formula, symmetry, method, remark, result
Lu3C, No. 194, ML-DFT (r2SCAN), -, predicted E_g 0.00 eV
P4/mmm TaRu(101) on R-3m Bi(0001), -, ML-r²SCAN+rVV10, this method failed a lab check, work of separation W_sep 1.68 J/m2
(1 0 0)-oriented Pd5Cu5Ag2 surface, No. 2, ML-DFT (r2SCAN), -, vacuum work function 4.73 eV
Zr6NbZn5, No. 71, ML-DFT (r2SCAN), -, predicted E_g 0.00 eV